- amorphous zirconium tellurium lanthanum oxide (Te/(Zr+Te+La) = 0.26, La/(Zr+Te+La) = 0.19): ML-r2SCAN with HSE06's shift (remark: a learned potential made the glass; this method failed a lab check) estimated Tauc gap 4.10 eV